Machine-learning estimates for real and hypothetical materials (not calculations).

BeB2ON2 (Cmc2_1), evaluated at temperature T = 300 K / ML-DFT (r2SCAN) / lattice thermal conductivity in 100 nm grains 52 W/(m K)
RbRuO(PO4) (P2_12_12_1), evaluated at temperature T = 300 K / ML-r²SCAN+U / lattice thermal conductivity in 100 nm grains 1.66 W/(m K)
As (Ia-3), at 300 K / ML-DFT (r2SCAN) / lattice thermal conductivity in 100 nm grains 4.7 W/(m K)
Sr2FeAsO6 (R3), evaluated at temperature T = 300 K / ML-r²SCAN+U / lattice thermal conductivity in 100 nm grains 2.58 W/(m K)